Surrogate-model predictions

Within surrogate r²SCAN+rVV10, tetragonal InBi(001) on trigonal BaSb$_{2}$O$_{6}$(10$\bar{1}$2) (remark: this method failed a lab check: work of separation) is found to have a work per unit area to separate the interface into two free surfaces of 0.45 J m⁻².
Within surrogate r²SCAN+rVV10, Y(0001) on SrSnO3(001) (orthorhombic perovskite structure) (remark: this method failed a lab check: a work of adhesion's change between two substrates) is found to have a reversible work per unit area to separate the interface into two free surfaces of 4.36 J m⁻².
α-Cr$_{2}$O$_{3}$(0001) on zinc-blende AlSb(111)B was studied in surrogate r²SCAN+rVV10, where its work per unit area to separate the interface into two free surfaces equals 2.05 J m⁻².
Within surrogate r²SCAN+rVV10, Pm-3m ScPt(110) on P42/mnm RuO2(100) is found to have a work per unit area to separate the interface into two free surfaces of 3.34 J m⁻².
Within surrogate r²SCAN+rVV10, cubic LiBr(110) on tetragonal PbTiO$_{3}$(100) is found to have a work per unit area to separate the interface into two free surfaces of 0.68 J m⁻².
Within surrogate r²SCAN+rVV10, Co(0001) on a Sb$_{2}$O$_{3}$(100) substrate (remark: this method failed a lab check: a work of adhesion's change between two substrates) is found to have a reversible work per unit area to separate the interface into two free surfaces of 0.67 J m⁻².
orthorhombic IrGe(001) on rhombohedral TlSbTe$_{2}$(11$\bar{2}$0) was studied in surrogate r²SCAN+rVV10 (remark: this method failed a lab check: work of separation), where its work per unit area to separate the interface into two free surfaces equals 1.07 J m⁻².
Within surrogate r²SCAN+rVV10, SiO$_{2}$(001) [P4$_{1}$2$_{1}$2] on cubic RbCl(100) is found to have a work per unit area to separate the interface into two free surfaces of 0.66 J m⁻².
orthorhombic CoGe$_{2}$(111) on scheelite-type SrZnF$_{4}$(001) was studied in surrogate r²SCAN+rVV10 (remark: this method failed a lab check: work of separation), where its work per unit area to separate the interface into two free surfaces equals 0.41 J m⁻².
Within surrogate r²SCAN+rVV10, hexagonal Ti(0001) on tetragonal CoGa$_{3}$(001) is found to have a work per unit area to separate the interface into two free surfaces of 3.92 J m⁻².
orthorhombic Sr$_{3}$As$_{4}$(110) on orthorhombic SiSe$_{2}$(010) was studied in surrogate r²SCAN+rVV10, where its work per unit area to separate the interface into two free surfaces equals 0.39 J m⁻².
Within surrogate r²SCAN+rVV10, cubic Nb$_{3}$Sn(110) on hexagonal WB$_{2}$(0001) is found to have a work per unit area to separate the interface into two free surfaces of 4.85 J m⁻².
Ce(001) on a NiSi$_{2}$(110) substrate was studied in surrogate r²SCAN+rVV10 (remark: this method has passed no lab check, and failed one on pairs that react), where its reversible work per unit area to separate the interface into two free surfaces equals 3.32 J m⁻².
Within surrogate r²SCAN+rVV10, orthorhombic FeAl$_{6}$(001) on bcc Mo(100) is found to have a work per unit area to separate the interface into two free surfaces of 4.44 J m⁻².
Within surrogate r²SCAN+rVV10, Fm-3m CoSi2(111) on C2/m Sc2Si2O7(010) (remark: this method failed a lab check: work of separation) is found to have a work per unit area to separate the interface into two free surfaces of 1 J m⁻².
trigonal SiO$_{2}$(01$\bar{1}$1) on cubic RbCl(110) was studied in surrogate r²SCAN+rVV10, where its work per unit area to separate the interface into two free surfaces equals 0.77 J m⁻².
Sn(100) on NaTaO3(001) (orthorhombic perovskite structure) was studied in surrogate r²SCAN+rVV10 (remark: this method failed a lab check: a work of adhesion's change between two substrates), where its reversible work per unit area to separate the interface into two free surfaces equals 0.49 J m⁻².
Zn(0001) on a WO$_{3}$(010) substrate was studied in surrogate r²SCAN+rVV10 (remark: this method failed a lab check: a work of adhesion's change between two substrates), where its reversible work per unit area to separate the interface into two free surfaces equals 0.58 J m⁻².
La(111) on a KMgF$_{3}$(110) substrate was studied in surrogate r²SCAN+rVV10 (remark: this method failed a lab check: a work of adhesion's change between two substrates), where its reversible work per unit area to separate the interface into two free surfaces equals 0.73 J m⁻².
tetragonal InGaP$_{2}$(112) [zincblende (110)] on ilmenite-type CaSnO$_{3}$(10$\bar{1}$4) was studied in surrogate r²SCAN+rVV10, where its work per unit area to separate the interface into two free surfaces equals 1.44 J m⁻².
P63/mmc Zr2InN(0001) on R-3m Bi2Se3(0001) was studied in surrogate r²SCAN+rVV10 (remark: this method failed a lab check: work of separation), where its work per unit area to separate the interface into two free surfaces equals 2.65 J m⁻².
Ag(001) on N-ended Ta2N(0001) (ε-Fe2N structure) was studied in surrogate r²SCAN+rVV10 (remark: this method has passed no lab check, and failed one on pairs that react), where its reversible work per unit area to separate the interface into two free surfaces equals 1.38 J m⁻².
Within surrogate r²SCAN+rVV10, c-BN(100) on cubic RbAu(100) is found to have a work per unit area to separate the interface into two free surfaces of 0.99 J m⁻².
Within surrogate r²SCAN+rVV10, P-6m2 TaN(10-10) on P42/mnm SnO2(100) (remark: this method failed a lab check: work of separation) is found to have a work per unit area to separate the interface into two free surfaces of 0.88 J m⁻².
Within surrogate r²SCAN+rVV10, Re(0001) on a B-terminated TaB$_{2}$(0001) substrate (remark: this method has passed no lab check, and failed one on pairs that react) is found to have a reversible work per unit area to separate the interface into two free surfaces of 4.67 J m⁻².
Cmcm TaB(010) on P63/mmc Hf(0001) was studied in surrogate r²SCAN+rVV10, where its work per unit area to separate the interface into two free surfaces equals 5.03 J m⁻².
Within surrogate r²SCAN+rVV10, Fm-3m NaBr(100) on P-3m1 MgI2(01-11) is found to have a work per unit area to separate the interface into two free surfaces of 0.28 J m⁻².
Within surrogate r²SCAN+rVV10, hexagonal Hf$_{5}$Si$_{3}$(10$\bar{1}$0) on hexagonal Re(10$\bar{1}$0) is found to have a work per unit area to separate the interface into two free surfaces of 5.29 J m⁻².
Within surrogate r²SCAN+rVV10, Zn(0001) on a WO$_{3}$($\bar{1}$01) substrate (remark: this method failed a lab check: a work of adhesion's change between two substrates) is found to have a reversible work per unit area to separate the interface into two free surfaces of 0.68 J m⁻².
Fd-3m YPt2(100) on R-3m HgIn(10-14) was studied in surrogate r²SCAN+rVV10, where its work per unit area to separate the interface into two free surfaces equals 2.35 J m⁻².
Within surrogate r²SCAN+rVV10, tetragonal ZrH$_{2}$(112) on orthorhombic Nb$_{2}$B$_{3}$(111) is found to have a work per unit area to separate the interface into two free surfaces of 3 J m⁻².
Within surrogate r²SCAN+rVV10, tetragonal Ta$_{2}$Se(001) on body-centered tetragonal In(101) is found to have a work per unit area to separate the interface into two free surfaces of 0.54 J m⁻².